Predictions of a model fitted to DFT for possibly hypothetical materials:

Ba₃SeS₂ (space group P3̄m1) was studied in ML-r2SCAN and r2SCAN+rVV10, where its clamped-ion dielectric permittivity ε(∞) equals 4.55. Within ML-r2SCAN, MgBeTe₅Ru₃O₃ (space group Ccc2) is found to have an electronic dielectric permittivity ε_el (r2SCAN meta-GGA) of 13.7. Within ML-HSE06, TiGaGeBiS₇ (space group Pc) is found to have a clamped-ion dielectric permittivity ε(∞) of 6.81. Within ML-r2SCAN, Sr(BrO₃)₂·H₂O (space group P1̄) is found to have an electronic dielectric permittivity ε_el (r2SCAN meta-GGA) of 2.83. Within ML-r2SCAN, Cs2SrAs2O7 (space group C2/c) is found to have a clamped-ion dielectric permittivity ε(∞) of 2.75. LuScRh₄Cl₂O₈ (space group P4/mmm) was studied in ML-r2SCAN, where its clamped-ion dielectric permittivity ε(∞) equals 6.79. Sr₄Si₃O₁₀ (space group I4/mmm) was studied in ML-r2SCAN, where its clamped-ion dielectric permittivity ε(∞) equals 3.52. Co₃U₂O₈ (space group Pnnm) was studied in ML-r2SCAN, where its clamped-ion dielectric permittivity ε(∞) equals 5.42. Within ML-HSE06, on the structure from r2SCAN, In₂HfO₅ (space group Cmc2₁) is found to have an electronic contribution to the relative permittivity at the HSE06 level of 3.71. Y2BeB2PdO9 (space group P1) was studied in ML-HSE06, where its clamped-ion dielectric permittivity ε(∞) equals 4.36. Within ML-r2SCAN, CdZn₄O₅ (space group Cmc2₁) is found to have a clamped-ion dielectric permittivity ε(∞) of 4.85. Within ML-r2SCAN and r2SCAN+rVV10, Y₄Te₂SeS₄ (space group C2/m) is found to have a clamped-ion dielectric permittivity ε(∞) of 7.10. iron orthotantalate (FeTaO₄) (space group C2/m) was studied in ML-r2SCAN, where its clamped-ion dielectric permittivity ε(∞) equals 5.04. Within ML-HSE06, Li₃MnAl₂NbO₇ (space group R3m) is found to have a clamped-ion dielectric permittivity ε(∞) of 4.23. Within ML-r2SCAN+U and HSE06, Cu₂FeIrO₄ (space group P3̄m1) is found to have a clamped-ion dielectric permittivity ε(∞) of 7.14. Within ML-r2SCAN, NaAlTe₂ (space group Pmc2₁) is found to have an electronic dielectric permittivity ε_el (r2SCAN meta-GGA) of 5.32.